Surrogate-model predictions

formula & space group & system & method & remark & result \\
\hline
wurtzite GaN & P63mc & Sc on Ga's site next to W on Ga's site & surrogate HSE06 & - & pairing energy (neutral pair from neutral constituents, energy released on pairing) 0.19 eV \\
monoclinic ZrO2 & P21/c & Ba on Zr's site next to F on O's site & estimated HSE06 & - & pairing energy (n-type limit, E$_F$ = E$_c$, energy released on pairing) 0.77 eV \\
4H-SiC & P63mc & S on C's site next to interstitial K & surrogate HSE06 & - & pairing energy (E$_F$ = E$_v$ + E$_g$/2, energy released on pairing) -0.93 eV \\
hexagonal La2O3 & P-3m1 & Si on La's site next to interstitial K & ML-HSE06 & shallow levels aren't counted & (2+/0) transition level above the valence band 4.54 eV \\
rutile TiO2 & P42/mnm & vacancy of O next to interstitial C & ML-estimated HSE06 & shallow levels aren't counted & (+/0) donor level above the valence band 3.04 eV \\
zinc-blende AlAs & F$\bar{4}$3m & migration of the Zr$_{Al}$–V$_{Al}$ pair, doubly negative & ML-estimated r2SCAN & - & migration barrier 2.01 eV \\
ZrHfO$_4$ & Pc & defect pair of Sc at the Zr position and a Hf-on-Zr antisite (Sc$_{Zr}$–Hf$_{Zr}$), ordered alloy structure & ML-estimated HSE06 & - & pairing energy (E$_F$ = E$_v$ + E$_g$/2, energy released on pairing) 0.03 eV \\
zinc-blende CdTe & F$\bar{4}$3m & defect pair of Sn at the Cd position and As at the Te position (Sn$_{Cd}$–As$_{Te}$) & surrogate HSE06 & - & pairing energy (As$_{Te}^{-}$ + Sn$_{Cd}^{0}$ → (As$_{Te}$-Sn$_{Cd}$)$^{-}$, energy released on pairing) 0.4 eV \\